Estimates for ideal, clean interfaces

P63/mmc Dy(0001) on 4H SiC(0001)A; estimated r²SCAN+rVV10 (remark: this method failed a lab check: work of separation); interfacial work of separation: 4.82 J m-2
Ti₆O(0001) on In(110); estimated r²SCAN+rVV10; interfacial work of separation: 2.73 J m-2
La(001) deposited on Al₂O₃(0001) (corundum structure); estimated r²SCAN+rVV10 (remark: this method failed a lab check: a work of adhesion's change between two substrates); interfacial work of separation: 1.79 J m-2
Im-3m Mo(100) on Fm-3m Cs2TeBr6(111); estimated r²SCAN+rVV10 (remark: this method failed a lab check: work of separation); interfacial work of separation: 1.42 J m-2
CoAl(111) on YCuS₂(001); estimated r²SCAN+rVV10 (remark: this method failed a lab check: work of separation); interfacial work of separation: 1.6 J m-2
AlB2-type YSi₂(101̄1) on Cs₂S(100); estimated r²SCAN+rVV10 (remark: this method failed a lab check: work of separation); interfacial work of separation: 0.36 J m-2
Mg(0001) on Ti-ended TiB2(0001) (aluminium diboride structure); estimated r²SCAN+rVV10 (remark: this method has passed no lab check, and failed one on pairs that react); interfacial work of separation: 2.74 J m-2
La(111) deposited on ZrC(110) (rock salt structure); estimated r²SCAN+rVV10 (remark: this method has passed no lab check, and failed one on pairs that react); interfacial work of separation: 3.43 J m-2
Fm-3m Cu(100) on I4/mcm Zr2Ni(110); estimated r²SCAN+rVV10; interfacial work of separation: 3.41 J m-2
Al(001) deposited on TaN-terminated Ta₂N(101̄1) (ε-Fe2N structure); estimated r²SCAN+rVV10 (remark: this method has passed no lab check, and failed one on pairs that react); interfacial work of separation: 2.45 J m-2
ZnO₂H₂(010) on CaCN₂(112̄0); estimated r²SCAN+rVV10; interfacial work of separation: 1.06 J m-2
Ta₂N(101̄0) on Gd₂Ti₂O₇(100); estimated r²SCAN+rVV10 (remark: this method failed a lab check: work of separation); interfacial work of separation: 2.34 J m-2
Fe₃Al(110) on Cu(110); estimated r²SCAN+rVV10; interfacial work of separation: 3.45 J m-2
Pm-3m NiAl(110) on Fm-3m CrN(100); estimated r²SCAN+rVV10 (remark: this method failed a lab check: work of separation); interfacial work of separation: 1.74 J m-2
Fm-3m NiSi2(110) on Cmc21 Ge2ON2(100); estimated r²SCAN+rVV10 (remark: this method failed a lab check: work of separation); interfacial work of separation: 2.47 J m-2
NiAl(110) on LaInO3(001) (orthorhombic perovskite structure); estimated r²SCAN+rVV10 (remark: this method failed a lab check: a work of adhesion's change between two substrates); interfacial work of separation: 2.01 J m-2
I4/mmm Y2BiO2(103) on C2/c MgGeO3(110); estimated r²SCAN+rVV10 (remark: this method failed a lab check: work of separation); interfacial work of separation: 1.32 J m-2
TbTe(100) on Ir₃Ge₇(100); estimated r²SCAN+rVV10; interfacial work of separation: 1.48 J m-2
LaB₆(111) on CaSe(100); estimated r²SCAN+rVV10 (remark: this method failed a lab check: work of separation); interfacial work of separation: 0.53 J m-2
Al(100) on YZn(111); estimated r²SCAN+rVV10; interfacial work of separation: 2.4 J m-2
NaErS₂(0001) on AgLaOS(001); estimated r²SCAN+rVV10; interfacial work of separation: 1.16 J m-2
Cu₃Au(111) deposited on WSi₂(101) (molybdenum disilicide structure); estimated r²SCAN+rVV10 (remark: this method has passed no lab check, and failed one on pairs that react); interfacial work of separation: 3.07 J m-2
Pt(110) on MgTiO₃(011̄2); estimated r²SCAN+rVV10 (remark: this method failed a lab check: work of separation); interfacial work of separation: 1.66 J m-2
As(0001) on Y₂Si₂O₇(110); estimated r²SCAN+rVV10 (remark: this method failed a lab check: work of separation); interfacial work of separation: 0.45 J m-2
BP(110) on NdGaO₃(100); estimated r²SCAN+rVV10; interfacial work of separation: 2.1 J m-2
monoclinic MoO₂(010) on Nb(111); estimated r²SCAN+rVV10; interfacial work of separation: 3.41 J m-2
NbAs(101) on PtCoO₂(011̄2); estimated r²SCAN+rVV10; interfacial work of separation: 2.71 J m-2
ZrGe(110) on Os(101̄1); estimated r²SCAN+rVV10; interfacial work of separation: 4.07 J m-2
Ag₂BaGeS₄(100) on TlBiTe₂(0001); estimated r²SCAN+rVV10; interfacial work of separation: 0.31 J m-2
Hf₂Ge(101) on NaRhO₂(101̄4); estimated r²SCAN+rVV10 (remark: this method failed a lab check: work of separation); interfacial work of separation: 2.6 J m-2
Fe(110) on Co₂MnSi(111); estimated r²SCAN+rVV10; interfacial work of separation: 4.74 J m-2
NaRhO₂(101̄4) on HfSiO₄(110); estimated r²SCAN+rVV10; interfacial work of separation: 1.1 J m-2